Estimated by a model fitted to DFT

At the ML-hybrid DFT (HSE06) level, a H interstitial defect paired with P incorporated on the O sublattice in baddeleyite-type HfO2 (remark: shallow levels aren't counted) shows a transition level ε(4+/2+) measured from the VBM of 1.96 eV.